Formula, Space group, Functional, Remark, Result
amorphous Ge49Sb8Te15Se28, -, ML-r2SCAN+D3, a learned potential made the glass, estimated gap without tail states 1.2 eV
WB/AlGaSb2(001) contact, -, ML-r2SCAN with HSE06 band edges, this method failed a lab check, Ec − EF at the interface 0.5 eV
cubic Ba6HfO8, Fm-3m, ML-HSE, -, high-frequency dielectric constant ε∞ 3.4
film of CuAu(101) on baddeleyite-structured HfO2(111), -, ML-r2SCAN+rVV10 with HSE06 band edges, -, Ec − EF at the interface 2.0 eV
"ZnSe/Hg0.1875Zn0.8125Se0.0625Te0.9375 interface, strained to ZnTe (110)", -, ML-HSE06 + spin-orbit coupling, this method failed a lab check, electron barrier from the first layer into the second layer 0.7 eV
tetragonal RaNd2PdO5, P4/mbm, ML-r²SCAN, -, bulk modulus B 132 GPa
"LaSc0.75Ga0.25O3/KSb0.5Ta0.5O3 interface, strained to CaHfO3 (001)", -, an ML model of a dielectric-dependent hybrid + spin-orbit coupling, this method failed a lab check, electron barrier from the first layer into the second layer -1.9 eV
"non-crystalline HfO2–Ta2O5–TiO2 (57.3 mol% HfO2, 27.4 mol% Ta2O5, 15.3 mol% TiO2)", -, ML-r2SCAN+rVV10, a learned potential made the glass, ρ 8.1 g/cc